* Sb<sub>16</sub>H<sub>30</sub>N<sub>4</sub>O<sub>2</sub>S<sub>2</sub> [#2]: ML-r2SCAN+rVV10 shifted to the HSE06 gap predicted onset above band gap 0.191 eV
* K<sub>2</sub>CuClF<sub>3</sub> [#41]: ML-r2SCAN shifted to the HSE06 gap predicted onset above band gap 0.098 eV
* lanthanum tungsten nitride (LaWN<sub>3</sub>) [#11]: ML-r2SCAN shifted to the HSE06 gap predicted onset above band gap 0.342 eV
* Ba<sub>2</sub>BiOsO<sub>6</sub> [#148]: ML-r2SCAN shifted to the HSE06 gap predicted onset above band gap 0.174 eV